Surrogate-model predictions

compound, space group, case, method, remark, result
wurtzite GaN, P63mc, C on Ga's site next to interstitial C, ML-predicted HSE06, shallow levels aren't counted, (0/+1) charge transition level above the VBM 2.53 eV
2H-tungsten diselenide, P63/mmc, pair made of an interstitial N atom and a Ni substitutional on W, ML-predicted HSE06, shallow levels aren't counted, (-1/0) charge transition level above the VBM 0.99 eV
rutile germanium oxide, -, pair made of an interstitial Cl atom and a F substitutional on O, ML-HSE06, shallow levels aren't counted, (0/+2) charge transition level above the VBM 2.42 eV
zincblende gallium(III) arsenide, F-43m, pair made of a F substitutional on As and a Cl substitutional on As, ML-HSE06, shallow levels aren't counted, (+2/+4) charge transition level above the VBM 0.04 eV
cubic diamond (carbon), -, pair made of an interstitial Co atom and a substitutional Sn dopant, ML-predicted HSE06, shallow levels aren't counted, (-1/0) charge transition level above the VBM 4.11 eV
alpha-aluminium oxide, R-3c, pair made of a Mg substitutional on Al and a Li substitutional on Al, estimated HSE06, shallow levels aren't counted, (0/+1) charge transition level above the VBM 0.67 eV
InGaZnO4, P2/m, "Ga on Zn's site next to Na on In's site, an ordered alloy", estimated HSE06, shallow levels aren't counted, (0/+1) charge transition level above the VBM 0.26 eV
wurtzite ZnO, P63mc, Ba on Zn's site next to N on O's site, estimated HSE06, shallow levels aren't counted, (+3/+4) charge transition level above the VBM 0.12 eV
baddeleyite (zirconium oxide), -, pair made of a Ga substitutional on Zr and a Be substitutional on Zr, ML-estimated HSE06, shallow levels aren't counted, (-3/-1) charge transition level above the VBM 1.88 eV
cubic indium sesquioxide, -, pair made of a Sb substitutional on In and a S substitutional on O, surrogate HSE06, shallow levels aren't counted, (+4/+8) charge transition level above the VBM 0.34 eV
zincblende boron nitride, -, pair made of a B vacancy and a Mg substitutional on B, ML-estimated HSE06, shallow levels aren't counted, (-1/0) charge transition level above the VBM 1.69 eV
rutile (titania), -, pair made of an interstitial Mn atom and a Hf substitutional on Ti, estimated HSE06, shallow levels aren't counted, (+3/+4) charge transition level above the VBM 1.15 eV